Estimates, from a fitted model

Columns: ML-estimated elastic stiffness c_44 [GPa]; ML-estimated incompressibility [GPa]; ML-estimated formation enthalpy [eV per atom]
AgZn0.4Co0.6O2.06, 15 135 -0.94
Pd4Ru, 100 204 0.07
Er4HfNi6B24, 130 210 -0.55
NiH4, 45 71 0.09
CuFeCo (Fm-3m, #225), 90 152 0.02
Tm2Ni1.78In0.96Eu0.04, 44 85 -0.56
VZrCu, 49 129 -0.08
P3B (I4/mcm, #140), 37 84 -0.26
CoNb (Fm-3m, #225), 78 214 -0.17
F2, 1.7 4.01 -0.22
Ho0.2Dy0.8I3, 7.4 15.3 -1.57
NbScV, 27 104 -0.02
Fe2.925Ca0.081Mg0.069Al1.75Mn0.15Si3O12, 90 179 -2.73
Pr0.99La0.01VO4, 39 107 -3.16
Fe0.86Ni0.14, 110 147 0.00
Mo0.19Pd0.81, 110 210 -0.09